Surrogate-model predictions

{"compound": "hexagonal gallium nitride", "system": "nearest-neighbor Hf(Ga)–Mn(Ga) pair", "method": "ML-DFT-HSE06", "binding energy of the complex (Hf(Ga)⁺ + Mn(Ga)⁰ ⇌ (Hf(Ga)–Mn(Ga))⁺, energy released on pairing) [eV]": 0.22}
{"compound": "cubic zinc telluride (ZnTe)", "space_group": "#216", "system": "nearest-neighbor Ga(Zn)–Y(Zn) pair", "method": "estimated DFT-HSE06", "binding energy of the complex (EF at the VBM, energy released on pairing) [eV]": -0.15}
{"compound": "h-BN", "space_group": "P63/mmc", "system": "W on B's site next to a vacancy of N", "method": "estimated DFT-HSE06", "binding energy of the complex (W(B)⁰ + v(N)⁰ ⇌ (W(B)–v(N))⁰, energy released on pairing) [eV]": 4.96}
{"compound": "β-Ga2O3", "space_group": "C2/m", "system": "Se on O's site next to a vacancy of Ga", "method": "ML-predicted DFT-HSE06", "remark": "shallow levels aren't counted", "trap level Et − Ev (+/0) [eV]": 2.22}
{"compound": "β-silicon nitride", "system": "nearest-neighbor Ga(Si)–Ge(Si) pair", "method": "ML-predicted DFT-HSE06", "remark": "shallow levels aren't counted", "trap depth Ec − Et (-/3-) [eV]": 0.64}
{"compound": "zircon-type ZrSiO4", "system": "interstitial S (S(i)) diffusion, charge state 0", "method": "ML-predicted DFT-r2SCAN", "migration barrier [eV]": 0.41}
{"compound": "molybdenite (molybdenum disulfide)", "space_group": "#194", "system": "nearest-neighbor v(Mo)–Li(i) pair", "method": "estimated DFT-HSE06", "binding energy of the complex (v(Mo)²⁻ + Li(i)⁺ ⇌ (v(Mo)–Li(i))⁻, energy released on pairing) [eV]": 1.33}
{"compound": "diamond cubic silicon", "space_group": "#227", "system": "nearest-neighbor Li(i)–Ni(i) pair", "method": "ML-estimated DFT-HSE06", "binding energy of the complex (neutral pair from neutral constituents, energy released on pairing) [eV]": 0.08}
{"compound": "alpha-alumina", "system": "nearest-neighbor Li(Al)–Ti(Al) pair", "method": "ML-estimated DFT-HSE06", "remark": "shallow levels aren't counted", "trap depth Ec − Et (0/-) [eV]": 7.09}
{"compound": "zircon-type hafnium silicate", "system": "nearest-neighbor C(O)–H(i) pair", "method": "ML-predicted DFT-HSE06", "binding energy of the complex (C(O)⁻ + H(i)⁺ ⇌ (C(O)–H(i))⁰, energy released on pairing) [eV]": 2.28}
{"compound": "monoclinic HfO2", "space_group": "P21/c", "system": "interstitial vanadium (V, which isn't a vacancy) next to interstitial vanadium (V, which isn't a vacancy)", "method": "ML-DFT-HSE06", "remark": "shallow levels aren't counted", "trap level Et − Ev (-/2-) [eV]": 5.15}
{"compound": "orthorhombic disilicon dinitride oxide", "system": "interstitial Fe (Fe(i)) diffusion, charge state +1", "method": "ML-predicted DFT-HSE06", "migration barrier [eV]": 0.45}
{"compound": "m-zirconia", "system": "nearest-neighbor Ba(Zr)–Ca(Zr) pair", "method": "surrogate DFT-HSE06", "remark": "shallow levels aren't counted", "trap level Et − Ev (+/0) [eV]": 0.68}
{"compound": "zinc-blende cadmium telluride", "system": "nearest-neighbor Ca(Cd)–In(Cd) pair", "method": "ML-estimated DFT-HSE06", "binding energy of the complex (neutral pair from neutral constituents, energy released on pairing) [eV]": 0.04}
{"compound": "zinc-blende gallium phosphide", "space_group": "#216", "system": "nearest-neighbor Nb(Ga)–Si(Ga) pair", "method": "ML-DFT-HSE06", "binding energy of the complex (Nb(Ga)⁻ + Si(Ga)⁺ ⇌ (Nb(Ga)–Si(Ga))⁰, energy released on pairing) [eV]": 0.43}
{"compound": "4H-SiC", "space_group": "P63mc", "system": "interstitial Be next to interstitial Cu", "method": "ML-predicted DFT-HSE06", "binding energy of the complex (Be(i)⁰ + Cu(i)⁺ ⇌ (Be(i)–Cu(i))⁺, energy released on pairing) [eV]": 0.93}
{"compound": "bromellite (beryllium oxide)", "system": "nearest-neighbor B(Be)–Ge(Be) pair", "method": "ML-DFT-HSE06", "remark": "shallow levels aren't counted", "trap level Et − Ev (3-/4-) [eV]": 9}
{"compound": "diamond-cubic germanium", "space_group": "#227", "system": "substitutional As atom adjacent to the vanadium interstitial", "method": "ML-predicted DFT-HSE06", "binding energy of the complex (As(Ge)⁺ + vanadium(i)⁰ + e⁻ ⇌ (As(Ge)–vanadium(i))⁰, energy released on pairing) [eV]": 0.44}
{"compound": "hexagonal La2O3", "space_group": "P-3m1", "system": "Na on La's site next to interstitial Co", "method": "surrogate DFT-HSE06", "binding energy of the complex (Na(La)²⁻ + Co(i)⁻ ⇌ (Na(La)–Co(i))³⁻, energy released on pairing) [eV]": 0.23}
{"compound": "zinc-blende gallium arsenide", "system": "nearest-neighbor Se(As)–Cr(i) pair", "method": "ML-predicted DFT-HSE06", "binding energy of the complex (neutral pair from neutral constituents, energy released on pairing) [eV]": 0.22}
{"compound": "wurtzite aluminum nitride", "space_group": "#186", "system": "nearest-neighbor Si(N)–Y(Al) pair", "method": "ML-estimated DFT-HSE06", "binding energy of the complex (Si(N)³⁺ + Y(Al)⁰ ⇌ (Si(N)–Y(Al))³⁺, energy released on pairing) [eV]": 1.19}
{"compound": "C-type scandium oxide", "system": "nearest-neighbor K(i)–Ni(i) pair", "method": "ML-estimated DFT-HSE06", "binding energy of the complex (K(i)⁺ + Ni(i)⁰ ⇌ (K(i)–Ni(i))⁺, energy released on pairing) [eV]": 0.19}
{"compound": "CuAu-I ordered InGaAs2", "space_group": "#115", "system": "nearest-neighbor F(As)–Ti(Ga) pair, alloy in an ordered configuration", "method": "surrogate DFT-HSE06", "remark": "shallow levels aren't counted", "trap level Et − Ev (+/-) [eV]": 0.63}
{"compound": "rutile tin dioxide", "system": "nearest-neighbor C(O)–Ga(Sn) pair", "method": "estimated DFT-HSE06", "remark": "shallow levels aren't counted", "trap level Et − Ev (3+/+) [eV]": 2.05}